compound	functional	Gibbs free energy of grain boundary segregation [eV]
Be dissolved in Al at 400 K	ML-r2SCAN	-0.4
Sb in Au at 650 K	ML-r2SCAN	-0.3
Bi dissolved in Ag at 600 K	ML-r2SCAN	-0.3
Mg dissolved in Cu at 600 K	ML-r2SCAN	-0.5
V dissolved in Ti at 550 K	ML-r2SCAN	-0.2
Sn in Au at 600 K	ML-r2SCAN	-0.3
Be dissolved in Rh at 750 K	ML-r2SCAN	-0.6
F dissolved in Ag at 550 K	ML-r2SCAN	-0.6
V in an hcp Co matrix (T = 650 K)	ML-r2SCAN	-0.2
Ca dissolved in Cu at 800 K	ML-r2SCAN	-1.3
Ca in Mo at 450 K	ML-r2SCAN	-1.5
O dissolved in Cu at 650 K	ML-r2SCAN	-0.8
Ir in Pd at 450 K	ML-r2SCAN	-0.1
N dissolved in Ni at 600 K	ML-r2SCAN	-0.9
P in hcp Co at 650 K	ML-r2SCAN	-0.8
H in Mo at 400 K	ML-r2SCAN	-0.9